Crystal & Functional & γ$_{int}$ [J/m2] \\
\hline
TiC/In$_2$AsP(110) contact & ML-DFT-r2SCAN & 0.72 \\
NbPt$_2$/CdTe(001) contact & ML-DFT-r2SCAN & 1.19 \\
ZrMo$_2$/GaAs(110) contact & ML-DFT-r2SCAN & 0.18 \\
HfSi$_2$/CdZnTe$_2$(001) contact & ML-DFT-r2SCAN & 0.33 \\
ScCu/GaN(000$\bar{1}$) contact & ML-DFT-r2SCAN & -0.61 \\
Gd5Si3 on In2AsP(001) & ML-DFT-r2SCAN & -1.26 \\
LaOs$_2$/Si(110) contact & ML-DFT-r2SCAN & -0.84 \\
ScB2 on AlSb(001) & ML-DFT-r2SCAN & 1.33 \\